Estimates for ideal, clean interfaces

ZrRh3(111) covered by HoAs(100) / ML-estimated r2SCAN+rVV10 / work of separation (WoS) 2.63 J m-2
tetragonal HfO2(001) covered by Sb2Te(0001) / ML-estimated r2SCAN+rVV10 (remark: this method failed a lab check: work of separation) / work of separation (WoS) 0.37 J m-2
SrO2(001) covered by HfSi(110) / ML-estimated r2SCAN+rVV10 (remark: this method failed a lab check: work of separation) / work of separation (WoS) 3.25 J m-2
monoclinic MoO2(100) covered by Ni(100) / ML-estimated r2SCAN+rVV10 / work of separation (WoS) 2.27 J m-2
I4/mmm In(110) on I4/mmm Th2N2Te(103) / ML-estimated r2SCAN+rVV10 (remark: this method failed a lab check: work of separation) / work of separation (WoS) 0.79 J m-2
CaMg2N2(0001) covered by NiS(02-21) / ML-estimated r2SCAN+rVV10 (remark: this method failed a lab check: work of separation) / work of separation (WoS) 1.07 J m-2
BaHI(001) covered by TbN(100) / ML-estimated r2SCAN+rVV10 / work of separation (WoS) 0.27 J m-2
P-6m2 LiPd(10-11) on R-3m ScAlCO(01-12) / ML-estimated r2SCAN+rVV10 (remark: this method failed a lab check: work of separation) / work of separation (WoS) 1.55 J m-2
Bi2Te3(0001) covered by cubic ZnS(111)A / ML-estimated r2SCAN+rVV10 / work of separation (WoS) 0.26 J m-2
P-6m2 ZrTe(10-10) on Im-3m W(111) / ML-estimated r2SCAN+rVV10 / work of separation (WoS) 2.1 J m-2
Fm-3m Ni(111) on I4/mmm TaNi2(110) / ML-estimated r2SCAN+rVV10 / work of separation (WoS) 4.81 J m-2
bcc W(100) covered by LuS(100) / ML-estimated r2SCAN+rVV10 / work of separation (WoS) 2.4 J m-2
LiTl(100) covered by TiW(110) [bcc (110)] / ML-estimated r2SCAN+rVV10 / work of separation (WoS) 2.24 J m-2
Zn2SnO4(001) [spinel (100)] covered by SrGa4(103) / ML-estimated r2SCAN+rVV10 (remark: this method failed a lab check: work of separation) / work of separation (WoS) 1.52 J m-2
YSF(0001) covered by NiSb2(010) / ML-estimated r2SCAN+rVV10 (remark: this method failed a lab check: work of separation) / work of separation (WoS) 0.33 J m-2
SnO2(110) covered by hexagonal NbN(10-10) / ML-estimated r2SCAN+rVV10 (remark: this method failed a lab check: work of separation) / work of separation (WoS) 1.28 J m-2
F-43m AlSb(111)A on P63/mmc BN(0001) / ML-estimated r2SCAN+rVV10 / work of separation (WoS) 0.34 J m-2
ScNi2(110) covered by RhSi(110) / ML-estimated r2SCAN+rVV10 / work of separation (WoS) 4.63 J m-2
R-3m As(0001) on Pn-3m SiC2N4(110) / ML-estimated r2SCAN+rVV10 (remark: this method failed a lab check: work of separation) / work of separation (WoS) 0.21 J m-2
Cu(100) covered by Sc3InN(110) / ML-estimated r2SCAN+rVV10 / work of separation (WoS) 2.55 J m-2
Ti3AlC2(0001) covered by Mo2N(101) / ML-estimated r2SCAN+rVV10 / work of separation (WoS) 4.32 J m-2
P-3m1 TiSe2(0001) on P213 CoSi(100) / ML-estimated r2SCAN+rVV10 / work of separation (WoS) 1.08 J m-2
Cu(001)/B-terminated NbB2(0001) / ML-estimated r2SCAN+rVV10 (remark: this method has passed no lab check, and failed one on pairs that react) / interfacial cleavage energy 3.47 J m-2
Ta2C(01-11) covered by Au(110) / ML-estimated r2SCAN+rVV10 / work of separation (WoS) 2.94 J m-2